Machine-learning estimates, not calculations

Compound & Theory & Remark & Work of separation [J/m²] \\
\hline
Zr5Te6(10-10) on a PrH2(111) substrate & ML-estimated r2SCAN+rVV10 & - & 1.25 \\
I4/mcm Ni2B(101) on P63/mcm Zr5Si3(0001) & ML-estimated r2SCAN+rVV10 & - & 4.07 \\
P63/mmc Pt2B(0001) on Cmcm HfGe2(010) & ML-estimated r2SCAN+rVV10 & - & 3.66 \\
P42/mnm SnO2(110) on P-3m1 SnSe2(0001) & ML-estimated r2SCAN+rVV10 & - & 0.31 \\
Ir3Si(001) on a TaSb2(10-1) substrate & ML-estimated r2SCAN+rVV10 & - & 2.79 \\
Ac(111) on a LaSF(001) substrate & ML-estimated r2SCAN+rVV10 & this method failed a lab check: work of separation & 1.17 \\
PtSe2(0001) on an Au(110) substrate & ML-estimated r2SCAN+rVV10 & - & 1.05 \\
Hf5Al3N(10-11) on an InS(010) substrate & ML-estimated r2SCAN+rVV10 & this method failed a lab check: work of separation & 2.64 \\
Os(0001) on Al-ended Ta2AlC(0001) (211 MAX structure) & ML-estimated r2SCAN+rVV10 & this method has passed no lab check, and failed one on pairs that react & 4.55 \\
FePd(101) on a KNdTe2(10-11) substrate & ML-estimated r2SCAN+rVV10 & this method failed a lab check: work of separation & 0.94 \\
ZrW2(100) on a Co2MnSi(110) substrate & ML-estimated r2SCAN+rVV10 & - & 4.28 \\
rhombohedral CuAlO2(01-12) on a LaYO3(100) substrate & ML-estimated r2SCAN+rVV10 & - & 1.61 \\
Ta2Ni(211) on a Nb(110) substrate & ML-estimated r2SCAN+rVV10 & - & 4.62 \\
WC(10-10) on a CoF2(101) substrate & ML-estimated r2SCAN+rVV10 & this method failed a lab check: work of separation & 0.72 \\
Ti5Te4(110) on a CaCrO4(101) substrate & ML-estimated r2SCAN+rVV10 & this method failed a lab check: work of separation & 0.87 \\
NbIr3(100) on a SrNbO3(101) substrate & ML-estimated r2SCAN+rVV10 & - & 4.01 \\
Pm-3m Cu3Au(100) on Pnma SrH2(100) & ML-estimated r2SCAN+rVV10 & this method failed a lab check: work of separation & 1.64 \\
InTe(100) on a PtCoO2(11-20) substrate & ML-estimated r2SCAN+rVV10 & - & 1.63 \\
Ho(0001) on a CuS(0001) substrate & ML-estimated r2SCAN+rVV10 & - & 4.78 \\
Fm-3m Co2MnGa(100) on Pnma LaAsTe(101) & ML-estimated r2SCAN+rVV10 & this method failed a lab check: work of separation & 1.83 \\
Pm-3m Ti3AlN(100) on C2/m CuAl(10-1) & ML-estimated r2SCAN+rVV10 & - & 2.77 \\
NdMg2(111) on a PbS(110) substrate & ML-estimated r2SCAN+rVV10 & this method failed a lab check: work of separation & 1.87 \\
V3B4(110) on a VB2(10-12) substrate & ML-estimated r2SCAN+rVV10 & - & 4.5 \\
SrN2O6(100) on a CaGeN2(001) substrate & ML-estimated r2SCAN+rVV10 & - & 1.13 \\
WC(10-11) on a TaAs(103) substrate & ML-estimated r2SCAN+rVV10 & - & 2.92 \\
Ni3Se2(10-11) on a TiGe2(001) substrate & ML-estimated r2SCAN+rVV10 & - & 1.83 \\
Y(0001)–baddeleyite-type HfO2(−111) interface & ML-estimated r2SCAN+rVV10 & this method failed a lab check: a work of adhesion's change between two substrates & 1.95 \\
C2/m Nb2Se(001) on P63/mmc Tc(0001) & ML-estimated r2SCAN+rVV10 & - & 2.43 \\
Ti2Se(010) on a SrTl(110) substrate & ML-estimated r2SCAN+rVV10 & - & 1.7 \\
FeCo(110) on a Hf5Si3(10-10) substrate & ML-estimated r2SCAN+rVV10 & - & 4.67 \\
NiSi2(111) on a Pt3Ge2(100) substrate & ML-estimated r2SCAN+rVV10 & - & 3.17 \\
I4/mmm ZrAl3(101) on P63/mmc RhTe(10-10) & ML-estimated r2SCAN+rVV10 & - & 2.25 \\